These calculated values have been blurred a little, so none is exact.

In this work, the (+/0) defect level above the top of the valence band for C on Al's site next to a vacancy of Al in alpha-Al2O3 (R-3c) at the approximate hybrid DFT (HSE06) level is 0.63 eV.
The approximate HSE06+SOC functional places the valence band offset (In$_{0.75}$Ga$_{0.25}$As relative to AlSb) for the junction between In$_{x}$Ga$_{1-x}$As (x = 0.75) and AlSb grown on In$_{0.75}$Ga$_{0.25}$As(110) at -0.67 eV.
For the junction between GaAs$_{1-x}$P$_{x}$ (x = 0.5625) and Ge grown on Ge(110) (remark: this method failed a lab check: barrier for electrons), approximate HSE06+SOC gives the conduction band offset (Ge relative to GaAs$_{0.4375}$P$_{0.5625}$) as -0.48 eV.
[approximate hybrid DFT (HSE06)] The (+/0) defect level below the bottom of the conduction band for a vacancy of Si next to a vacancy of Si in diamond cubic Si (Fd-3m) is about 1.32 eV.
The approximate hybrid DFT (HSE06) number for the E$_{bind}$ for $\mathrm{N_{O}}^{0}$ + $\mathrm{W_{In}}^{2+}$ → ($\mathrm{N_{O}}$-$\mathrm{W_{In}}$)$^{2+}$ (positive if bound) of the complex formed by N at the O position and W at the In position in IGZO (InGaZnO$_{4}$) (No. 10, an ordered alloy) is 1.51 eV.
Question: For a bilayer with In2Se3-oct on top of GaSe, what is the conduction band offset (In$_{2}$Se$_{3}$-oct relative to GaSe) in approximate r2SCAN+rVV10 with HSE06 band edges? Answer: -1.70 eV.
Property: conduction band offset (GaP relative to Al$_{0.5625}$Ga$_{0.4375}$As$_{0.75}$P$_{0.25}$); system: Al0.5625Ga0.4375As0.75P0.25/GaP on GaP(001); approximate HSE06+SOC value: 0.24 eV.
Evaluating the E$_{bind}$ for $\mathrm{P_{Si}}^{+}$ + $\mathrm{Va_{Si}}^{-}$ + e⁻ → ($\mathrm{P_{Si}}$-$\mathrm{Va_{Si}}$)$^{-}$ (positive if bound) for the complex formed by P at the Si position and a vacant Si site in 3C-silicon carbide (remark: P_Si–v_Si can rearrange into a lower defect; v_Si can rearrange into a lower defect) with approximate hybrid DFT (HSE06) gives 1.02 eV.
The approximate PBE0 result for the (3+/2+) defect level below the bottom of the conduction band of W at the In position in c-indium oxide (remark: at or just beyond a band edge in HSE06) is -0.12 eV.
Based on approximate HSE06+SOC, the conduction band offset (AlAs$_{0.125}$P$_{0.875}$ relative to In$_{0.3125}$Ga$_{0.6875}$P) for the junction between In$_{x}$Ga$_{1-x}$P (x = 0.3125) and AlAs$_{1-x}$P$_{x}$ (x = 0.875) grown on AlAs$_{0.625}$P$_{0.375}$(001) is estimated at -0.43 eV.
Based on approximate DFT (r2SCAN), the E$_{m}$ (3D, upper bound) for Ag diffusing interstitially in tin monoxide (SnO) (No. 129, tetragonal, +1 charge state) is estimated at 2.61 eV.
Here the energy change on moving the impurity from bulk silicon to the interface for Te substituting for Ge or Si at the Ge/Si(001) heterointerface (1.69×10¹⁴ per cm²) is given by approximate hybrid DFT (HSE06) as 0.00 eV.
The short answer is that the approximate hybrid DFT (HSE06) interface segregation energy with respect to a bulk-like site in GaAs for Be substituting for Al or Ga at the Al$_{0.25}$Ga$_{0.75}$As/GaAs(001) interface (1.56×10¹⁴ per cm²) is 0.04 eV.
The predicted valence band offset (Al$_{0.8125}$Ga$_{0.1875}$Sb relative to GaSb) for the junction between Al$_{x}$Ga$_{1-x}$Sb (x = 0.8125) and GaSb grown on GaSb(110), using approximate HSE06+SOC, is about -0.36 eV.
As for the complex formed by Ta at the Zr position and an O self-interstitial in monoclinic zirconia, the E$_{bind}$ for $\mathrm{Ta_{Zr}}^{+}$ + $\mathrm{O_{i}}^{+}$ → ($\mathrm{Ta_{Zr}}$-$\mathrm{O_{i}}$)$^{2+}$ (positive if bound) with approximate DFT (r2SCAN) comes out at -0.41 eV.
This section concerns Au diffusing interstitially in hafnium silicate (HfSiO$_{4}$) (No. 141, zircon-type, +1 charge state), whose E$_{m}$ (3D, upper bound) in approximate DFT (r2SCAN) is 2.44 eV.
System: the complex formed by Hf at the Zr position and a vacant O site in monoclinic zirconia; functional: approximate hybrid DFT (HSE06); (2+/+) defect level above the top of the valence band: 3.2 eV.
The table lists the approximate hybrid DFT (HSE06) (2+/+) defect level above the top of the valence band for As on Ge's site next to P on Ge's site in diamond-cubic Ge (Fd-3m) as 0.10 eV.
